Estimates from a network trained on simulations for known or invented materials:

ML-DFT-r2SCAN predicts that the SrZnSiRh5W (110) surface (Pm) has a work function Φ of 3.38 eV. ML-DFT-r2SCAN predicts that the Cu(Sb) alloy at 850 K has a Gibbs energy of GB segregation of -0.71 eV. ML-DFT-r2SCAN predicts that a Hf3Ta/amorphous Al2O3 stack (remark: a learned potential made the glass) has a W_sep (unrelaxed) of 3.98 J/m^2. ML-r2SCAN with HSE06 band edges predicts that a vacant Ga site (VGa) in gallium aluminum phosphide Ga7AlP8 (F-43m) (in the growth that favours it most) (remark: further charges may be stable) has a defect formation energy at mid-gap of 3.03 eV. ML-r2SCAN+rVV10 gives N22H24Er2S16 (P-1) a rigidity modulus of 9.4 GPa. ML-HSE06 with spin–orbit coupling gives the GaxAl1−xN (x = 0.0625)/In0.125Al0.3125Ga0.5625N heterojunction, (0001) orientation, at the in-plane lattice constant of GaN (remark: this method failed a lab check) a conduction band discontinuity ΔE_c (positive if higher in In0.125Al0.3125Ga0.5625N) of -1.24 eV. ML-r2SCAN+rVV10 gives the barium phosphide BaP3 (C2/m) an electron effective mass of 0.45 m_e. ML-r2SCAN+rVV10 with HSE06 band edges predicts that a Cd antisite on the Te site (CdTe) in tin cadmium telluride SnCdTe2 (Pmc21) (remark: further charges may be stable) has an ε(0/-1) − E_v of 0.90 eV. ML-r2SCAN+rVV10 predicts that the Cr3MoP8O32 (100) surface (Pbam) (from the bulk band edges) has a valence band maximum below the vacuum level of 8.62 eV. ML-DFT-r2SCAN gives the (023) surface of Mn5Ga3Ge2 (Cmcm) a surface energy per unit area of 1.13 J/m^2. ML-DFT-HSE06 predicts that Fe4Cr3Pt (Pmma) has a predicted band gap E_g of 0.00 eV. ML-r2SCAN+rVV10 gives amorphous germanium-phosphorus-tellurium-selenium (39 at.% Ge, 11 at.% P, 29 at.% Te and 21 at.% Se) (remark: a learned potential made the glass) a dens. of 4.90 g cm⁻³. ML-r2SCAN+rVV10 gives Cs9Te9As2P4 (P63mc) a predicted band gap E_g of 0.65 eV. ML-r2SCAN, quasi-harmonic to first order predicts that Mg4HgCd3 (I4/mmm) has a direction-averaged linear expansion coefficient α_L(300 K) computed with the r2SCAN functional of 23.1 ppm/°C. ML-DFT-r2SCAN predicts that Sc18In2Ir11Au6 (P-3m1) has a rigidity modulus of 48.7 GPa. ML-DFT-r2SCAN predicts that SrMg2Si2O7 (Cmcm) has a predicted band gap E_g of 5.01 eV. ML-r2SCAN, quasi-harmonic to first order predicts that the hafnium tantalum nitride HfTaN3 (Pnma) has a direction-averaged linear expansion coefficient α_L(300 K) computed with the r2SCAN functional of 8.2 ppm/°C. ML-r2SCAN+rVV10 predicts that Au(001) bonded to Mo2B(101) (CuAl2 type) (remark: this method failed a lab check) has a work of separation W_sep of 3.46 J/m^2. ML-DFT-r2SCAN predicts that Ba2AgC (P1) has an electron-phonon resistivity at 300 K of 80 uOhm cm. ML-r2SCAN+rVV10 predicts that amorphous Sc26.4Hf16.2O28.7N28.7 (remark: a learned potential made the glass) has a dens. of 6.42 g cm⁻³. ML-r2SCAN+rVV10 with HSE06 band edges predicts that a cubic ZrB12(111) contact to cubic Ar(111) (remark: this method failed a lab check) has an n-type Schottky barrier of 4.43 eV. ML-r2SCAN+U gives the praseodymium cobalt bismuth oxide PrCo2BiO6 (P1) an effective hole mass of 2.11 m_e. ML-r2SCAN+rVV10 predicts that Pb(001) on TiSi-ended Ti5Si3(0001) (Mn5Si3 structure) (remark: this method failed a lab check) has a work of separation W_sep of 1.50 J/m^2. ML-r2SCAN+rVV10 predicts that amorphous tellurium-sulfur (23 at.% Te and 77 at.% S) (remark: a learned potential made the glass) has a formation energy per atom of 0.13 eV per atom.